Learned estimates of DFT results for known or invented materials (not first-principles results)

We ran an ML model of a dielectric-dependent hybrid with spin–orbit coupling on La0.5Y0.5InO3/Ba0.5Sr0.5Zr0.75Sn0.25O3 on a (001) PbSnO3 substrate (remark: this method failed a lab check) and found that its CBM of the second layer relative to the first layer is 0.60 eV. We ran ML-r2SCAN+rVV10 on amorphous Ge54Sb22Se24 (remark: a learned potential made the glass) and found that its Young's modulus E is 45.0 GPa. We ran an ML model of a dielectric-dependent hybrid with spin–orbit coupling on LaAlO3/KTaO3 on SrTiO3(001) (remark: this method failed a lab check) and found that its VBM of the first layer relative to the second layer is 0.24 eV. When amorphous P0.6Ga0.4O2.1 on Ge is calculated with ML-r2SCAN with hybrid band edges (remark: a learned potential made the glass; this method failed a lab check), the CBM of the insulator relative to the semiconductor is 3.33 eV.